Predictions of a model fitted to DFT for real and hypothetical materials:

ML-DFT-r2SCAN gives orthorhombic K3Y(CO3)3 in Ama2 a frequency of the uppermost LO branch as q → 0 of 1601 1/cm.

ML-r2SCAN+U predicts that Ca2MnF6 in P21 has a frequency of the uppermost LO branch as q → 0 of 505 1/cm.

ML-DFT-r2SCAN predicts that orthorhombic CaEr2S4 in Pnma has a frequency of the uppermost LO branch as q → 0 of 351 1/cm.

ML-DFT-r2SCAN gives ZrTaN3 in C2/c a frequency of the uppermost LO branch as q → 0 of 887 1/cm.

ML-r2SCAN+U predicts that monoclinic Zn2MnSeO6 in C2/c has a frequency of the uppermost LO branch as q → 0 of 720 1/cm.

ML-DFT-r2SCAN predicts that monoclinic CaTa2O3(AsO4)2 in C2/c has a frequency of the uppermost LO branch as q → 0 of 1023 1/cm.

ML-DFT-r2SCAN predicts that hexagonal Ba3AlN3 in P63/m has a frequency of the uppermost LO branch as q → 0 of 742 1/cm.

ML-DFT-r2SCAN predicts that orthorhombic Tl2SeO4 in Pnma has a frequency of the uppermost LO branch as q → 0 of 870 1/cm.